Formula	Space group	Case	Theory	Remark	Result
BaNi3As2P2O14	P21	at 300 K	ML-r2SCAN+U	-	phonon thermal conductivity of the isotopically pure crystal 2.77 W/mK
BaSn–a-Al2O3 interface	-	-	ML-r2SCAN	a learned potential made the glass; this method failed a lab check	effective metal work function 3.27 eV
C10H8Br2CdI2N2(10-10) surface	No. 156	from the bulk band edges	ML-r2SCAN+rVV10	-	ionization potential (IP) 5.76 eV
Be3WMo2N6(210) surface	No. 5	-	ML-r2SCAN	-	ionization potential (IP) 4.07 eV
C2/m NbAs2(001) on Fdd2 Ba3P4(100)	-	-	ML-r2SCAN+rVV10 with HSE06 band edges	this method failed a lab check	Schottky barrier Φ_n 0.46 eV
TcMg2(001) surface	No. 63	-	ML-BEEF-vdW, on RPBE's structures	-	energy of adsorption E_ad of oxygen at the BEEF-vdW level -1.63 eV
Rb10LiTl3Cl16	No. 4	-	ML-r2SCAN+rVV10	-	estimated electronic band gap 1.14 eV
FeVO(PO4)	No. 15	-	ML-r2SCAN	-	elastic shear modulus 67 GPa
amorphous Si0.5Al0.38La0.12O1.5N0.17	-	-	an ML model of a learned potential	-	mass density ρ_m 3.12 g/cm3
Zn3SbI3(010) surface	No. 31	-	ML-r2SCAN+rVV10	-	ionization potential (IP) 5.60 eV
Ga3O3(PO4)	No. 160	-	ML-r2SCAN	-	static relative permittivity 9.1
Rh2Ge–O-terminated diamond(001) interface	-	-	ML-r2SCAN	-	interfacial energy σ -0.58 J m-2